| Formula | Space group | System | Functional | Half the trace of the surface stress tensor (tensile positive) [N/m] |
|---|---|---|---|---|
| orthorhombic ordered K0.75Na0.25Si(010) | Cmcm, no. 63 | - | ML-DFT (r2SCAN) | 0.24 |
| Ag2PO4 | Cc | (010) surface | ML-DFT (r2SCAN) | 0.37 |
| tetragonal KScZrO4(101) | P-42_1m, no. 113 | - | ML-DFT (r2SCAN) | 1.13 |
| orthorhombic RbTaS3(100) | Pnma, no. 62 | - | ML-DFT (r2SCAN) | 0.08 |